Estimates, from a fitted model

# ML-estimated lattice thermal conductivity [W/(m K)]; ML-estimated volume per atom [Å³ per atom]; ML-estimated bulk modulus B [GPa]; ML-estimated Debye temperature [K]
ScGeTe3: 1.8 29.9 32.0 188
Nb2.94V0.06Co1.005S6 (P6322): 6.7 17.02 92 376
ErRbTe3Hg: 0.56 34.7 23.0 133
MoNP8: 11 16.70 83 467
LuNi0.95Co0.05Sb: 4.8 19.94 107 316
NiPtSb6 (Im-3): 2.5 24.2 96 233
SnGeB2S6: 1.8 20.5 27.4 261
AuIn0.8Ga0.2Pt2: 1.5 16.16 193 224
PrMg2Bi2: 4.6 30.5 41.7 215
Ba0.611Yb0.329Fe4Sb12.07: 1.4 22.8 88 287
LaAgSn: 2.8 26.3 62 246
YbZn2Au2: 2.6 19.22 90 178
ScCeS3: 2.6 21.7 85 332
CsSb2Os2: 2.6 27.1 45.9 177
Ta0.6Nb0.2CoSb: 2.9 17.78 149 331
BaCdGeS4: 1.1 26.2 35.1 227
As2LaNa3: 1.7 24.8 38.7 291
Sr0.94Fe4Sb10.872As1.208 (Im-3): 1.7 22.2 91 294
K2SiAg2S4: 0.52 24.2 27.4 211
Cs3InAs2: 0.49 41.0 15.3 119
FeBi2Te: 1.3 27.3 38.7 132
Ba0.92Fe3.8Ca0.2Sb12.04: 1.8 23.2 88 287
HoSb0.8Ni0.92S0.2: 3.3 20.2 99 309
CuSi2: 6.7 15.55 112 475